Machine-learning estimates, not calculations

Mo3Ge(110)/LaMg2(110) stack; surrogate r2SCAN+rVV10; work of separation: 3.08 J/m²
Cu2CdGeTe4(001)/RbLaO2(0001) stack; surrogate r2SCAN+rVV10; work of separation: 0.31 J/m²